- Ag(001) on NaF(001) (rock salt structure): ML-r²SCAN+rVV10 with HSE06 band edges electron barrier 3.99 eV
- Pb(111) on LiYF4(101) (scheelite structure): ML-r²SCAN+rVV10 with HSE06 band edges electron barrier 3.83 eV
- Sr-terminated SrSnO3(010)–Zn(0001) interface: ML-r²SCAN+rVV10 with HSE06 band edges electron barrier 0.42 eV
- Os(0001) on LaInO3(100) (orthorhombic perovskite structure): ML-r²SCAN+rVV10 with HSE06 band edges electron barrier 1.58 eV
- ScN(001)–Ba(110) interface: ML-r²SCAN+rVV10 with HSE06 band edges electron barrier -0.50 eV
- HfSiO4(101)–K(110) interface: ML-r²SCAN+rVV10 with HSE06 band edges electron barrier 2.32 eV
- CuAu(101) on YAlO3(100) (orthorhombic perovskite structure): ML-r²SCAN+rVV10 with HSE06 band edges electron barrier 3.61 eV
- W(110) on CaWO4(112) (scheelite structure): ML-r²SCAN+rVV10 with HSE06 band edges electron barrier 1.26 eV
- Pd(001) on TiO2(110) (brookite structure): ML-r²SCAN+rVV10 with HSE06 band edges electron barrier 0.71 eV
- zinc blende-structured BN(110)–NiAl(110) interface: ML-r²SCAN+rVV10 with HSE06 band edges electron barrier 2.86 eV
- Y2SiO5(001)–Nb(110) interface: ML-r²SCAN+rVV10 with HSE06 band edges electron barrier 2.40 eV
- Ag(111) on GaN(10−10) (wurtzite structure): ML-r²SCAN+rVV10 with HSE06 band edges electron barrier 1.45 eV
- β-gallia-structured Ga2O3(010)–Cu(001) interface: ML-r²SCAN+rVV10 with HSE06 band edges electron barrier 1.26 eV
- LaInO3(001)–La(001) interface: ML-r²SCAN+rVV10 with HSE06 band edges electron barrier 0.65 eV
- Ca-terminated CaTiO3(010)–Sr(111) interface: ML-r²SCAN+rVV10 with HSE06 band edges electron barrier 0.24 eV
- YPO4(100)–TiN(001) interface: ML-r²SCAN+rVV10 with HSE06 band edges electron barrier 2.50 eV